Machine-learning estimates for real and hypothetical materials.

ML-r²SCAN with HSE06 band edges run on Ga2O3 in C2/m, interstitial H (remark: further charges may be stable) finished: (0/+) donor level above the valence band = 4.2 eV
ML-DD-RSH-CAM run on Bi2O2(SeO4) in #68, N_O defect (remark: further charges may be stable) finished: (0/+) donor level above the valence band = 1.4 eV
ML-DD-RSH-CAM run on barium orthotitanate (Ba2TiO4) in #15, Ti_i defect (remark: further charges may be stable) finished: (0/+) donor level above the valence band = 5.9 eV
ML-r²SCAN with HSE06 band edges run on Cd3SeS2 in Immm, V on Cd's site (remark: further charges may be stable) finished: (0/+) donor level above the valence band = 0.9 eV
ML-r²SCAN with HSE06 band edges run on NaSr2AsF10 in #18, Sb_Na defect (remark: further charges may be stable) finished: (0/+) donor level above the valence band = 4.1 eV
ML-DD-RSH-CAM run on BaZn2(PO4)2 in #14, Tm_Ba defect (remark: further charges may be stable; 4f levels left out) finished: (0/+) donor level above the valence band = 7.2 eV
ML-hybrid DFT (HSE06) run on KGeSb in #186, K_i defect (remark: further charges may be stable) finished: (0/+) donor level above the valence band = 0.7 eV
ML-DD-RSH-CAM run on ZnGa2Ge2O8 in #14, As_O defect (remark: further charges may be stable) finished: (0/+) donor level above the valence band = 4.4 eV
ML-r²SCAN with HSE06 band edges run on Ca3BiN in #221, La_Ca defect (remark: further charges may be stable) finished: (0/+) donor level above the valence band = 1.0 eV
ML-hybrid DFT (HSE06) run on BaAg2Te2 in #62, H_i defect (remark: further charges may be stable) finished: (0/+) donor level above the valence band = 0.6 eV
ML-r²SCAN with HSE06 band edges run on YPN2 in #122, Zr_Y defect (remark: further charges may be stable) finished: (0/+) donor level above the valence band = 1.8 eV
ML-hybrid DFT (HSE06) run on Rb2AgNbS4 in #70, H_i defect (remark: further charges may be stable) finished: (0/+) donor level above the valence band = 1.8 eV
ML-r²SCAN with HSE06 band edges run on cadmium pyrovanadate (Cd2V2O7) in #12, O_i defect (remark: further charges may be stable) finished: (0/+) donor level above the valence band = 1.3 eV
ML-hybrid DFT (HSE06) run on BaB2Se6 in #64, P_Se defect (remark: further charges may be stable) finished: (0/+) donor level above the valence band = 0.8 eV
ML-r²SCAN with HSE06 band edges run on Ga4SiO8 in C2/m, N on O's site (remark: further charges may be stable) finished: (0/+) donor level above the valence band = 0.7 eV